Approximate values: calculated results with some random noise added.

For a PtTeSe/Bi2Te2Se heterobilayer, approximate r²SCAN+rVV10 with HSE06 band edges gives the conduction-band edge of the top layer above that of the bottom layer as 0.67 eV.
For a system consisting of a MoSTe/HfSeS heterobilayer (remark: unreliable, as it has next to no gap), the approximate r²SCAN+rVV10 with HSE06 band edges conduction-band edge of the top layer above that of the bottom layer is 1.21 eV.
The table lists the approximate r²SCAN+rVV10 with HSE06 band edges conduction-band edge of the top layer above that of the bottom layer for a MoxW1−xTe2 (x = 0.75)/MoTeSe heterobilayer as 0.43 eV.
Checked the approximate r²SCAN+rVV10 with HSE06 band edges conduction-band edge of the top layer above that of the bottom layer for a BiOCl/GeH heterobilayer and got about -1.6 eV.
Note that the approximate r²SCAN+rVV10 with HSE06 band edges conduction-band edge of the top layer above that of the bottom layer for a MgCl2/WS2 heterobilayer is about 2.10 eV.
